Estimates, from a fitted model

Table. ML-estimated E_g^dir [electron volts].
Ge0.9Tc0.1P2H16C6Br2 (C2/c, no. 15), 2.83
Sn0.98In0.02S, 1.28
MnSb4Fe2P4, 0.40
K6Na3InSb4, 1.17
Na4As0.4HgP1.6, 1.66
Ge0.5Sn0.5S, 1.46
La3MoO7 (lanthanum molybdenum oxide), 1.87
BiAg2H2I7, 2.01
Nd2TmN3 (neodymium thulium nitride), 1.16
SiTe3Sn, 0.83
Ti2NiO5 (titanium nickel oxide), 3.12
(CH3AgH3)3Bi2I9, 2.18
MnTeO4, 2.22
Ba2Ga2Sb2SnO12, 4.73
SrSe3 (strontium selenide) (P-42_1m, no. 113), 1.69
Ti0.612Sn0.408S2 (titanium tin sulfide) (P-3m1, no. 164), 1.29
Tl0.9In0.1S, 1.52
Li2NbAgO4 (lithium niobium silver oxide), 3.50
Ge0.56Sn0.44S, 1.46
ZnBi2Se4 (zinc bismuth selenide), 1.02
ZnGaInSe4 (zinc gallium indium selenide), 2.19
LaOBiSe0.08S1.92, 1.14
Cs2AgBiBr4.13I1.87, 2.40
Zn2C (zinc carbide), 1.91